Estimates for ideal, clean interfaces

{"compound": "Ta5B6(010) deposited on SnO2(100)", "method": "ML-predicted r2SCAN+rVV10", "remark": "this method failed a lab check: work of separation", "work of separation [J/m²]": 2.32}